Estimated by a model fitted to DFT

I4/mmm VNi3(101) on I4/mmm In(101) was studied in surrogate r2SCAN+rVV10, where its ideal work of separation equals 3.35 J/m2.